Machine-learning estimates for possibly hypothetical materials (not simulated directly).

## HfO64Si31 (No. 5)
ML-r2SCAN results
D_calc: 2.55 g cm⁻³

## VS2I2 (P-1)
ML-r2SCAN+D4 results
atomic volume: 28.6 Å^3/atom

## BaSrCu2S3 (I4mm)
ML-r2SCAN results
ν of the strongest IR band: 181 cm⁻¹

## Li2O3Zn2 (No. 96)
ML-r2SCAN results
incompressibility K: 108 GPa

## Gd3IrZn5 (No. 189)
ML-r2SCAN results
interband part of Im ε(ω) at a photon energy of 2 eV: 16.5

## AsBa6Bi2Sb (No. 14), at 300 kelvin
ML-r2SCAN+rVV10 results
polycrystalline lattice thermal conductivity (100 nm grain size): 0.419 W/m·K

## Ag2CoFeO4 (No. 166)
ML-r2SCAN+U results
Js: 0.001 T

## Cs2Rb3Pu5Te15Au5 (C2/m)
ML-r2SCAN+rVV10 results
estimated E_gap with SO coupling: 0.00 eV